{"compound": "Ga2AsP(001) covered by PdGe", "method": "ML-r2SCAN", "specific interface energy γi [J/m^2]": 0.9}
{"compound": "AuO6SbZn2", "space_group": "P2/m", "system": "neutral Sb vacancy, Sb-rich limit", "method": "ML-r2SCAN", "formation energy [eV]": 9.9}
{"compound": "AlB2-type ThNi2(0001)/orthorhombic In4Te3(010)", "method": "ML-r²SCAN+rVV10 with HSE06 band edges", "remark": "this method failed a lab check", "n-type Schottky barrier height [eV]": 0.3}
{"compound": "LiAl6Ag7Ge6I2O24", "space_group": "P-43n", "system": "at 300 K", "method": "ML-r2SCAN", "κ_lat without phonon-isotope scattering [W m-1 K-1]": 1.2}
{"compound": "GaSbO4(10-12) (P3_121) with a fcc Au(111) overlayer, fit 2", "method": "ML-r²SCAN+rVV10", "remark": "this method failed a lab check", "interfacial work of separation [J/m^2]": 1.2}
{"compound": "La3Tl/ZrO2", "method": "ML-r2SCAN", "remark": "a learned potential made the glass", "unrelaxed interfacial separation energy per unit area [J/m^2]": 3.6}
{"compound": "crystalline NbAlN2 on amorphous ZrO2 with 7 O/nm² between them", "method": "ML-r2SCAN", "remark": "a learned potential made the glass; this method failed a lab check", "Φm,eff [eV]": 4.4}
{"compound": "1L BiOBr supported on Ti(0001)", "method": "ML-r²SCAN+rVV10 with HSE06 band edges", "remark": "this method failed a lab check", "n-type Schottky barrier height [eV]": -0.3}
{"compound": "largely disordered Al3Be/SiO2", "method": "ML-r2SCAN", "remark": "a learned potential made the glass", "unrelaxed interfacial separation energy per unit area [J/m^2]": 1.2}
{"compound": "In0.25Al0.0625Ga0.6875Sb–Ga0.9375Al0.0625Sb heterointerface grown on GaAs0.0625Sb0.9375(001)", "method": "ML-HSE06+SOC", "remark": "this method failed a lab check", "valence band offset ΔEv (positive if lower in the second layer) [eV]": 0.1}
{"compound": "InGaP2–Ge0.6Mg0.4O1.6 interface", "method": "ML-r²SCAN with hybrid band edges", "remark": "a learned potential made the glass; this method failed a lab check", "electron tunneling barrier [eV]": 1.0}
{"compound": "Mg5Ag2", "space_group": "C2/c", "method": "ML-r2SCAN", "predicted band gap [eV]": 0.0}